{"compound": "amorphous Si₀.₉₅Y₀.₀₅O₀.₇₉N₀.₇₉", "method": "ML-r²SCAN+rVV10", "remark": "a learned potential made the glass", "formation energy relative to the pure elements [eV per atom]": -1.95}
{"compound": "amorphous 56.6SnO₂–17Ga₂O₃–17.6ZnO–8.8In₂O₃ (mol%)", "method": "ML-r²SCAN+rVV10", "remark": "a learned potential made the glass", "formation energy relative to the pure elements [eV per atom]": -1.80}
{"compound": "amorphous Y₀.₅Si₀.₄₂Zr₀.₀₈O₁.₆₂₂N₀.₀₈₅", "method": "ML-r²SCAN+rVV10", "remark": "a learned potential made the glass", "formation energy relative to the pure elements [eV per atom]": -3.39}
{"compound": "amorphous In57Ga32Al11 oxide", "method": "ML-r²SCAN+rVV10", "remark": "a learned potential made the glass", "formation energy relative to the pure elements [eV per atom]": -2.00}
{"compound": "amorphous 62.5Y₂O₃–16.1Sc₂O₃–21.4SiO₂ (mol%)", "method": "ML-r²SCAN+rVV10", "remark": "a learned potential made the glass", "formation energy relative to the pure elements [eV per atom]": -3.74}
{"compound": "amorphous Co59Ni30B11", "method": "ML-DFT (r2SCAN)", "remark": "a learned potential made the glass", "formation energy relative to the pure elements [eV per atom]": 0.08}
{"compound": "amorphous Ni86Na14 oxynitride with 20% N", "method": "ML-r²SCAN+rVV10", "remark": "a learned potential made the glass", "formation energy relative to the pure elements [eV per atom]": -0.91}
{"compound": "amorphous Si79Al15Y6 oxide", "method": "ML-r²SCAN+rVV10", "remark": "a learned potential made the glass", "formation energy relative to the pure elements [eV per atom]": -3.04}
{"compound": "amorphous 47.2PbO–40.4ZrO₂–12.4Al₂O₃ (mol%)", "method": "ML-r²SCAN+rVV10", "remark": "a learned potential made the glass", "formation energy relative to the pure elements [eV per atom]": -2.70}
{"compound": "amorphous Y₀.₄₁Ba₀.₃₄La₀.₂₅O₀.₆₂₄N₀.₄₇₁", "method": "ML-r²SCAN+rVV10", "remark": "a learned potential made the glass", "formation energy relative to the pure elements [eV per atom]": -2.41}
{"compound": "amorphous 70.2HfO₂–6.4In₂O₃–12.8GeO₂–10.6SnO₂ (mol%)", "method": "ML-r²SCAN+rVV10", "remark": "a learned potential made the glass", "formation energy relative to the pure elements [eV per atom]": -3.06}
{"compound": "amorphous Sb₃₅Se₅₀Te₁₅", "method": "ML-r²SCAN+rVV10", "remark": "a learned potential made the glass", "formation energy relative to the pure elements [eV per atom]": -0.13}
{"compound": "amorphous Hf66Zr34 oxynitride with 90% N", "method": "ML-r²SCAN+rVV10", "remark": "a learned potential made the glass", "formation energy relative to the pure elements [eV per atom]": -2.03}
{"compound": "amorphous As77W19Sc4 oxide", "method": "ML-r²SCAN+rVV10", "remark": "a learned potential made the glass", "formation energy relative to the pure elements [eV per atom]": -1.72}
{"compound": "amorphous Si₀.₈₇Sr₀.₁₃O₁.₃₁₄N₀.₃₇₁", "method": "ML-r²SCAN+rVV10", "remark": "a learned potential made the glass", "formation energy relative to the pure elements [eV per atom]": -2.55}
{"compound": "amorphous Al95K5 oxide", "method": "ML-r²SCAN+rVV10", "remark": "a learned potential made the glass", "formation energy relative to the pure elements [eV per atom]": -3.19}